AlGaSb₂(001) contacted by La₂Sn₅; ML-r²SCAN with HSE06 band edges (remark: this method failed a lab check); Schottky barrier height for electrons 0.23 eV